These calculated values have been blurred a little, so none is exact.

[approximate HSE06] The E_seg (relative to bulk Al0.5Ga0.5As) for F as an interstitial at the interface of Al0.5Ga0.5As on GaAs(001) (1.56×10¹⁴ per cm²) is about -0.1 eV.
The table lists the approximate r2SCAN E_seg (relative to bulk GaN) for O substituting for N at the AlN/GaN(0001) heterointerface (0.71·10¹⁴ at./cm²) as about 0.26 eV.
If approximate HSE06 is used for Ga substituting for Ge or Si at the Si0.5Ge0.5/Si(111) heterointerface (1.95·10¹⁴ at./cm²) (remark: the alloy is an ordered stand-in), the resulting E_seg (relative to bulk Si0.5Ge0.5) is about 0.01 eV.
If approximate HSE06 is used for Be substituting for Ge or Si at the Si0.5Ge0.5/Si(001) heterointerface (1.69·10¹⁴ at./cm²) (remark: the alloy is an ordered stand-in), the resulting E_seg (relative to bulk Si0.5Ge0.5) is about 0.10 eV.
System: Al substituting for Ge or Si at the Si0.5Ge0.5/Si(111) heterointerface (1.95·10¹⁴ at./cm²) (remark: the alloy is an ordered stand-in); functional: approximate r2SCAN; ΔE_seg (bulk Si → interface): -0.34 eV.
What does approximate HSE06 give for the ΔE_seg (bulk Si → interface) of Pb substituting for Ge or Si at the Si0.5Ge0.5/Si(111) heterointerface (1.95·10¹⁴ at./cm²) (remark: the alloy is an ordered stand-in)? -0.1 eV.
Result for the Ge/Si(110) heterojunction with B on an interfacial Ge or Si site (0.8·10¹⁴ at./cm²), approximate r2SCAN level, ΔE_seg (bulk Si → interface): about -0.31 eV.
Property: E_seg (relative to bulk AlN); system: Te in place of N at the interface of AlN on GaN(0001) (2.85×10¹⁴ per cm²); approximate HSE06 value: -1.11 eV.
This section concerns a substitutional Sc impurity (Al or Ga site) at the Al0.5Ga0.5As/GaAs(001) interface (1.56·10¹⁴ at./cm²), whose E_seg (relative to bulk Al0.5Ga0.5As) in approximate r2SCAN is about 0.00 eV.
Approximate r2SCAN E_seg (relative to bulk Al0.5Ga0.5As) for a substitutional B impurity (Al or Ga site) at the Al0.5Ga0.5As/GaAs(001) interface (0.78·10¹⁴ at./cm²): about -0.06 eV.
The predicted ΔE_seg (bulk Si → interface) for As in place of Ge or Si at the interface of Si0.5Ge0.5 on Si(111) (1.95×10¹⁴ per cm²) (remark: the alloy is an ordered stand-in), using approximate r2SCAN, is 0.08 eV.
For reference, the approximate r2SCAN ΔE_seg (bulk Si → interface) for Te substituting for Ge or Si at the Si0.75Ge0.25/Si(110) heterointerface (0.6·10¹⁴ at./cm²) (remark: the alloy is an ordered stand-in) is about -0.11 eV.
The approximate r2SCAN value of the E_seg (relative to bulk GaN) for a substitutional B impurity (Ga or In site) at the In0.25Ga0.75N/GaN(0001) interface (2.85·10¹⁴ at./cm²) is -0.62 eV.
With the approximate HSE06 functional, the E_seg (relative to bulk Al0.25Ga0.75N) for As substituting for N at the Al0.25Ga0.75N/GaN(0001) heterointerface (2.85·10¹⁴ at./cm²) works out to about -0.3 eV.
Turning to As substituting for N at the Al0.25Ga0.75N/GaN(0001) heterointerface (2.85·10¹⁴ at./cm²), the approximate r2SCAN E_seg (relative to bulk Al0.25Ga0.75N) amounts to -0.31 eV.
The predicted E_seg (relative to bulk GaN) for a substitutional Sn impurity (Al or Ga site) at the AlN/GaN(0001) interface (2.85·10¹⁴ at./cm²), using approximate HSE06, is 0.14 eV.
